Estimates for ideal, clean interfaces

{"formula": "trigonal Sc₂C(0001)/orthorhombic AuSn₄(001) interface", "xc": "estimated r2SCAN+rVV10", "work of separation per unit area [J m-2]": 2.41}
{"formula": "Pbam Ru5Si3(010) on Fm-3m Li2Te(111)", "xc": "estimated r2SCAN+rVV10", "remark": "this method failed a lab check: work of separation", "work of separation per unit area [J m-2]": 1.27}
{"formula": "antifluorite Ir₂P(111)/B2 TbMg(100) interface", "xc": "estimated r2SCAN+rVV10", "work of separation per unit area [J m-2]": 3.93}
{"formula": "Ir(111) bonded to N-terminated TaN(10−12) (tungsten carbide type)", "xc": "estimated r2SCAN+rVV10", "remark": "this method has passed no lab check, and failed one on pairs that react", "interface separation energy [J m-2]": 2.84}
{"formula": "cubic ZrRh₃(110)/tetragonal Cu₂S(100) interface", "xc": "estimated r2SCAN+rVV10", "remark": "this method failed a lab check: work of separation", "work of separation per unit area [J m-2]": 2.36}
{"formula": "hexagonal Cd(10-10)/tetragonal Nb₃B₂(111) interface", "xc": "estimated r2SCAN+rVV10", "work of separation per unit area [J m-2]": 2.57}
{"formula": "tetragonal Fe₂B(001)/orthorhombic NiGe(001) interface", "xc": "estimated r2SCAN+rVV10", "work of separation per unit area [J m-2]": 3.42}
{"formula": "wurtz-stannite Cu₂MgSiS₄(010)/zircon-type CaCrO₄(100) interface", "xc": "estimated r2SCAN+rVV10", "work of separation per unit area [J m-2]": 0.67}
{"formula": "rhombohedral PtTe(0001)/rhombohedral NaNO₃(0001) interface", "xc": "estimated r2SCAN+rVV10", "remark": "this method failed a lab check: work of separation", "work of separation per unit area [J m-2]": 0.19}
{"formula": "fcc Pb(100)/tetragonal TaO₂(110) interface", "xc": "estimated r2SCAN+rVV10", "work of separation per unit area [J m-2]": 0.76}
{"formula": "P-6m2 NbN(10-11) on P42/mnm SnO2(101)", "xc": "estimated r2SCAN+rVV10", "remark": "this method failed a lab check: work of separation", "work of separation per unit area [J m-2]": 4.11}
{"formula": "Fm-3m Pd(110) on Fm-3m K2PdCl6(110)", "xc": "estimated r2SCAN+rVV10", "remark": "this method failed a lab check: work of separation", "work of separation per unit area [J m-2]": 1.47}
{"formula": "orthorhombic ZrGe₂(010)/rhombohedral RbPrSe₂(0001) interface", "xc": "estimated r2SCAN+rVV10", "remark": "this method failed a lab check: work of separation", "work of separation per unit area [J m-2]": 0.44}
{"formula": "Pnma CuSbS2(001) on I41/a BaMoO4(001)", "xc": "estimated r2SCAN+rVV10", "work of separation per unit area [J m-2]": 0.36}
{"formula": "body-centered tetragonal In(101)/cubic BP(111)A interface", "xc": "estimated r2SCAN+rVV10", "remark": "this method failed a lab check: work of separation", "work of separation per unit area [J m-2]": 1.53}
{"formula": "P-6m2 MoP(10-11) on Fddd TiGe2(010)", "xc": "estimated r2SCAN+rVV10", "work of separation per unit area [J m-2]": 2.98}
{"formula": "L10 NbIr(110)/fcc Cu(111) interface", "xc": "estimated r2SCAN+rVV10", "work of separation per unit area [J m-2]": 3.88}
{"formula": "bcc Cs(110)/trigonal Rb₂PtC₂(11-20) interface", "xc": "estimated r2SCAN+rVV10", "remark": "this method failed a lab check: work of separation", "work of separation per unit area [J m-2]": 0.35}
{"formula": "monoclinic Nb₂Se(001)/rhombohedral Pt₃Te₄(0001) interface", "xc": "estimated r2SCAN+rVV10", "work of separation per unit area [J m-2]": 0.72}
{"formula": "hexagonal CrSb(0001)/cubic Cs₂PtCl₆(111) interface", "xc": "estimated r2SCAN+rVV10", "remark": "this method failed a lab check: work of separation", "work of separation per unit area [J m-2]": 1.09}
{"formula": "body-centered tetragonal In(110)/SiO₂(001) [P4₃2₁2] interface", "xc": "estimated r2SCAN+rVV10", "remark": "this method failed a lab check: work of separation", "work of separation per unit area [J m-2]": 1.66}
{"formula": "cubic ScPd₃(100)/cubic CuCl(110) interface", "xc": "estimated r2SCAN+rVV10", "remark": "this method failed a lab check: work of separation", "work of separation per unit area [J m-2]": 1.75}
{"formula": "trigonal SiTe₂(0001)/hexagonal Nb₃Se₄(10-10) interface", "xc": "estimated r2SCAN+rVV10", "work of separation per unit area [J m-2]": 1.27}
{"formula": "cubic Laves phase ScNi₂(111)/TiSi₂(010) [Fddd] interface", "xc": "estimated r2SCAN+rVV10", "work of separation per unit area [J m-2]": 4.61}
{"formula": "hexagonal Pd₂Ge(11-21)/chalcopyrite AgGaTe₂(110) interface", "xc": "estimated r2SCAN+rVV10", "remark": "this method failed a lab check: work of separation", "work of separation per unit area [J m-2]": 1.07}
{"formula": "marcasite-type NiSb₂(101)/cubic ScPdSb(110) interface", "xc": "estimated r2SCAN+rVV10", "remark": "this method failed a lab check: work of separation", "work of separation per unit area [J m-2]": 1.54}
{"formula": "tetragonal Hf₂Si(001)/orthorhombic RuSb₂(101) interface", "xc": "estimated r2SCAN+rVV10", "remark": "this method failed a lab check: work of separation", "work of separation per unit area [J m-2]": 4.05}
{"formula": "Nb(110) bonded to B-terminated aluminium diboride-type MgB₂(10−14)", "xc": "estimated r2SCAN+rVV10", "remark": "this method has passed no lab check, and failed one on pairs that react", "interface separation energy [J m-2]": 3.12}
{"formula": "B2 TiRe(100)/tetragonal K₂UO₄(001) interface", "xc": "estimated r2SCAN+rVV10", "remark": "this method failed a lab check: work of separation", "work of separation per unit area [J m-2]": 1.16}
{"formula": "Ce(001) bonded to zircon-type ZrSiO₄(100)", "xc": "estimated r2SCAN+rVV10", "remark": "this method failed a lab check: a work of adhesion's change between two substrates", "interface separation energy [J m-2]": 1.74}
{"formula": "tetragonal Pb₂ZrTiO₆(100) [perovskite (110)]/cubic NaCl(100) interface", "xc": "estimated r2SCAN+rVV10", "work of separation per unit area [J m-2]": 0.57}
{"formula": "NaCl-type HoS(100)/tetragonal AgTcO₄(001) interface", "xc": "estimated r2SCAN+rVV10", "remark": "this method failed a lab check: work of separation", "work of separation per unit area [J m-2]": 2.16}